Machine-learning estimates, not calculations

theta-Al2O3, Mn occupying one Al site adjacent to a single Si atom replacing Al / ML-estimated HSE06 (remark: shallow levels aren't counted) / 0/-2 level relative to the VBM: 6.53 eV
ZrSiO4 [I41/amd], Li_Si-H_i complex / surrogate HSE06 / binding energy (positive if they attract) (Li_Si(0) + H_i(+1) → Li_Si–H_i(+1)): 1.35 eV